These calculated values have been blurred a little, so none is exact.

If approximate HSE06 is used for an Al dopant on a Zr site paired with a La dopant on a Zr site in m-zirconia, the resulting metastable transition level below conduction band (-1/-2) is 3.72 eV.
The approximate HSE06 prediction for the metastable transition level below conduction band (+2/+1) of a Ta dopant on a Hf site paired with an O vacancy in HfZrO4 (HZO) (Pc, ordered mixed crystal) is about 1.91 eV.
The approximate HSE06 number for the metastable transition level below conduction band (0/-1) of Si on Sc's site next to interstitial H in cubic Sc2O3 (Ia-3) is about 0.25 eV.
The metastable transition level below conduction band (-2/-3) that approximate HSE06 assigns to Ga on Ti's site next to Mg on Ti's site in rutile TiO2 (P42/mnm) (remark: sensitive to the host's soft mode) is 2.9 eV.
Method: approximate HSE06; property: metastable transition level below conduction band (-1/-2); structure: a magnesium divacancy in MgO (magnesium oxide); value: 5.5 eV.
System: Al on Hf's site next to N on O's site in HfO2 (Pca21); functional: approximate HSE06; metastable transition level below conduction band (0/-1): about 3.62 eV.
For the metastable transition level below conduction band (+1/0) for an As dopant on a Ge site paired with a Sb dopant on a Ge site in rutile germanium dioxide, the approximate HSE06 value is 0.23 eV.
The approximate HSE06 result for the metastable transition level below conduction band (+2/+1) of N on O's site next to Si on Ge's site in rutile GeO2 (P42/mnm) is 3.09 eV.
For a system consisting of a N dopant on an O site paired with an O vacancy in anatase titanium dioxide (I4_1/amd) (remark: a level of N_O–v_O may be missing), the approximate HSE06 metastable transition level below conduction band (+4/+3) is about 1.5 eV.
The predicted metastable transition level below conduction band (0/-1) for a Ti vacancy in anatase titanium dioxide (I4_1/amd) (remark: the host may rearrange around v_Ti(0)), using approximate HSE06, is about 1.51 eV.
Approximate HSE06 predicts the metastable transition level below conduction band (+7/+6) for a N dopant on an O site paired with a S dopant on an O site in baddeleyite-type hafnium oxide (remark: N_O–S_O(+7) has rearranged away from the named sites; N_O–S_O(+7) may not be converged; a level of N_O–S_O may be missing) to be about 3.31 eV.
